Calculated results with some random noise added

According to approximate HSE, Al incorporated on the Hf sublattice adjacent to N incorporated on the O sublattice in ferroelectric orthorhombic hafnium oxide (remark: Al_Hf–N_O(+4) has rearranged away from the named sites) has a transition level above valence band (+4/+3) of 1.56 eV.